Estimates, from a fitted model

# ML-estimated mean atomic volume [Å³]; ML-estimated Young's modulus [GPa]; ML-estimated bulk modulus [GPa]; ML-estimated heat of formation [eV/at.]
FeCo2H8C12Sb8 (P-1): 16.09, 37.5, 25.4, 0.28
Li4Y3Si4: 18.57, 123, 64, -0.63
NaYS2O8: 12.62, 73, 60, -2.32
TlMgHSO5: 12.97, 59, 42.0, -1.78
CaH5C6Br2O: 13.84, 17.5, 13.9, -0.45
LiBiCl4: 24.9, 26.0, 25.2, -1.35
SrBi (Fm-3m): 37.4, 45.6, 33.1, -0.95
Ba2TbBiO6: 15.93, 172, 127, -2.72
Mn4Ge7: 14.87, 145, 91, -0.09
KNd2IrO6: 14.21, 111, 105, -2.50
La4TeRu: 31.4, 53, 45.2, -0.72
C5H4ON4BrCl: 12.74, 13.7, 9.9, 0.03
TmNiAs: 17.44, 151, 114, -1.08
Tl2SiAl2F16: 12.59, 60, 34.1, -3.01
Rb2SnI5.5Cl0.5: 42.0, 13.0, 11.1, -1.07
CoC2O12N12Ag14: 14.13, 26.1, 40.7, -0.09